Cu2HgSnS4 (space group I-4) was studied in ML-r²SCAN, where its intrinsic resistivity at 300 K equals 59 μΩ·cm. Within ML-r²SCAN, CaTc12Ni6P11 (space group No. 6) is found to have an intrinsic resistivity at 300 K of 153 μΩ·cm. Within ML-GGA-PBEsol, Zr3ZnN (space group No. 63) is found to have an intrinsic resistivity at 300 K of 54 μΩ·cm. Fe6Ga2Ge (space group P3m1) was studied in ML-r²SCAN, where its intrinsic resistivity at 300 K equals 30 μΩ·cm. Within ML-GGA-PBEsol, Cr3RhTe8 (space group No. 166) is found to have an intrinsic resistivity at 300 K of 70 μΩ·cm. LaScIr (space group No. 1) was studied in ML-r²SCAN, where its intrinsic resistivity at 300 K equals 166 μΩ·cm. RbK7Br2 (space group R-3m) was studied in ML-r²SCAN, where its intrinsic resistivity at 300 K equals 9 μΩ·cm. BaGaSn (space group No. 189) was studied in ML-r²SCAN, where its intrinsic resistivity at 300 K equals 92 μΩ·cm. YNi2RhMn2 (space group No. 65) was studied in ML-r²SCAN, where its intrinsic resistivity at 300 K equals 30 μΩ·cm. YSeGe (space group No. 63) was studied in ML-PBEsol + spin-orbit coupling, where its intrinsic resistivity at 300 K equals 28 μΩ·cm. SrPdIn3 (space group Pnma) was studied in ML-r²SCAN, where its intrinsic resistivity at 300 K equals 26 μΩ·cm. Within ML-r²SCAN, YMgRu (space group No. 166) is found to have an intrinsic resistivity at 300 K of 37 μΩ·cm. Within ML-r²SCAN, TbNiZn2 (space group No. 63) is found to have an intrinsic resistivity at 300 K of 29 μΩ·cm. Sc4Mn7In6 (space group No. 229) was studied in ML-r²SCAN, where its intrinsic resistivity at 300 K equals 71 μΩ·cm. Within ML-GGA-PBEsol, Co2Se (space group No. 70) is found to have an intrinsic resistivity at 300 K of 73 μΩ·cm. Ba3Co7Be2 (space group No. 166) was studied in ML-GGA-PBEsol, where its intrinsic resistivity at 300 K equals 83 μΩ·cm. Within ML-r²SCAN, Sc8Ta15C18N2 (space group No. 119) is found to have an intrinsic resistivity at 300 K of 48 μΩ·cm. Y3CaN (space group No. 221) was studied in ML-r²SCAN, where its intrinsic resistivity at 300 K equals 77 μΩ·cm. Sc3TbS2 (space group Immm) was studied in ML-GGA-PBEsol, where its intrinsic resistivity at 300 K equals 53 μΩ·cm. Within ML-r²SCAN, Ta2Fe9Co5Mo (space group No. 53) is found to have an intrinsic resistivity at 300 K of 44 μΩ·cm. Mo5Ga4 (space group I4/m) was studied in ML-r²SCAN, where its intrinsic resistivity at 300 K equals 43 μΩ·cm. Within ML-r²SCAN, Ca4MnInPd4 (space group No. 148) is found to have an intrinsic resistivity at 300 K of 31 μΩ·cm. Er3Al2B7C2 (space group No. 31) was studied in ML-r²SCAN, where its intrinsic resistivity at 300 K equals 24 μΩ·cm. Pt3CTe (space group No. 147) was studied in ML-GGA-PBEsol, where its intrinsic resistivity at 300 K equals 31 μΩ·cm. Within ML-r²SCAN, Ga4Rh7Al6 (space group No. 229) is found to have an intrinsic resistivity at 300 K of 31 μΩ·cm. Within ML-r²SCAN, In10Co2Te3Ir2Pb (space group P4/mmm) is found to have an intrinsic resistivity at 300 K of 57 μΩ·cm. Within ML-r²SCAN, MgNiB (space group No. 62) is found to have an intrinsic resistivity at 300 K of 18 μΩ·cm. CsInSb4 (space group No. 119) was studied in ML-r²SCAN, where its intrinsic resistivity at 300 K equals 75 μΩ·cm. Within ML-PBEsol + spin-orbit coupling, LiLa2S3 (space group No. 164) is found to have an intrinsic resistivity at 300 K of 76 μΩ·cm. Y2AsTe (space group P63/mmc) was studied in ML-r²SCAN, where its intrinsic resistivity at 300 K equals 28 μΩ·cm. Within ML-r²SCAN, KIn2 (space group No. 74) is found to have an intrinsic resistivity at 300 K of 37 μΩ·cm. Ta6C3N (space group No. 1) was studied in ML-r²SCAN, where its intrinsic resistivity at 300 K equals 54 μΩ·cm.